Task: estimate the ML-DFT (PBEsol) result for a neutral Al vacancy in Al1 Ca2 N1 (Cmcm) (Al-rich).
Answer: formation energy 1.05 eV

Q: What does ML-DFT (r2SCAN) give for a neutral Al vacancy in α-Al4SiC4 (Al-rich)?
A: The formation energy is 3.83 eV.